an ML model of the study of a defect (r2SCAN, against HSE06's band edges) predicts that a Ga dopant on a Ti site (Ga_Ti) in N2TiZn [Pna21] (remark: further charges may be stable) has an E_form (mid-gap Fermi level, growth conditions favoring the defect) of 0.62 eV. an ML model of the study of a defect (r2SCAN, against HSE06's band edges, with one trapped carrier's self-interaction removed) gives Al on Ti's site in TiO2 [P21/c] (remark: further charges may be stable) an E_form (mid-gap Fermi level, growth conditions favoring the defect) of 0.83 eV. ML-r2SCAN+rVV10 with HSE06 band edges predicts that an Y-on-Ga antisite (Y_Ga) in GaSr2Te5Y [Cmc21] (at the allowed chemical potentials that minimize its formation energy) (remark: further charges may be stable) has a defect formation energy at mid-gap of 0.60 eV. ML-r2SCAN with HSE06 band edges predicts that Ca on Mg's site in Ca3Mg3Te2O12 [Ia-3d] (in the growth that favours it most) (remark: further charges may be stable) has a defect formation energy at mid-gap of 1.07 eV. ML-r2SCAN+rVV10 with HSE06 band edges gives an Al dopant on a Si site (Al_Si) in Cu2HgSiTe4 [I-42m] (at the allowed chemical potentials that minimize its formation energy) (remark: further charges may be stable) a defect formation energy at mid-gap of 0.12 eV. ML-r2SCAN with HSE06 band edges predicts that a vacancy on the B sublattice (V_B) in B3KS5 [P1] (at the allowed chemical potentials that minimize its formation energy) (remark: further charges may be stable) has a defect formation energy at mid-gap of 1.14 eV. ML-r2SCAN with HSE06 band edges predicts that a Te dopant on an As site (Te_As) in AsCd2P3Si2 [C2] (at the allowed chemical potentials that minimize its formation energy) (remark: further charges may be stable) has a defect formation energy at mid-gap of 1.00 eV. ML-r2SCAN with HSE06 band edges predicts that Cl on O's site in Ba5Ta4O15 [P-3m1] (in the growth that favours it most) (remark: further charges may be stable) has a defect formation energy at mid-gap of 0.49 eV. ML-r2SCAN+rVV10 with HSE06 band edges gives an As dopant on a S site (As_S) in Li5S4Y [C2/m] (at the allowed chemical potentials that minimize its formation energy) (remark: further charges may be stable) a defect formation energy at mid-gap of 1.19 eV. ML-r2SCAN with HSE06 band edges gives Ag on Ba's site in BaZnOTe [Cmcm] (in the growth that favours it most) (remark: further charges may be stable) a defect formation energy at mid-gap of 0.76 eV. an ML model of the study of a defect (r2SCAN, against HSE06's band edges) gives interstitial F (F_i) in O4SnZr [Cmmm] (remark: further charges may be stable) an E_form (mid-gap Fermi level, growth conditions favoring the defect) of 2.61 eV. ML-r2SCAN+rVV10 with HSE06 band edges predicts that a vacancy on the Ba sublattice (V_Ba) in BaCuLaSSe2 [Cmcm] (at the allowed chemical potentials that minimize its formation energy) (remark: further charges may be stable) has a defect formation energy at mid-gap of 0.93 eV.